Properties predicted by machine learning (not simulated directly)

When AuGeS (Amm2, no. 38) is calculated with ML-r2SCAN, the energy of formation is -0.13 eV per atom.